Estimates, from a fitted model

Columns: ML-estimated average volume per atom [Å³]; ML-estimated bulk modulus [GPa]; ML-estimated Debye temperature [K]
ErSiPd3 16.24 139 264
PrSe2I2 33.8 23.6 150
PdFeBi 18.03 102 178
Se2Cr2SO10 (space group C2/c) 12.85 52 419
SiWCo 12.36 266 465
NiP2PbO7 12.12 74 415
Y2H6Ru3O12 9.95 103 432
N3O2 13.73 8.4 202
Ca5Sb3O9F 16.23 59 331
NbCuS2 16.65 101 309
Cu2Se2O7 12.43 53 343
W3CoMnO8 11.18 167 393
Br9Rb3Tb2 35.4 14.9 135
SnPH3O4 (space group Pca2_1) 12.41 18.4 274
MgNiLa 22.9 48.7 230
Li3Ca3InP4 20.8 49.7 403
Nb3Na13P4S24 23.1 21.7 247
GdTi1.8Mn0.2O5 11.62 175 521
MoTiBaO6 14.37 75 361
Ca3Be2Ge3H2O12 11.07 96 516
NiV2Ge2O8 10.66 152 532
Ru2MnZn2O8 10.87 168 443
Bi2Se2O9 14.11 67 281
BaNa1.88Ag0.12S2 (space group I4_1/amd) 26.1 35.9 271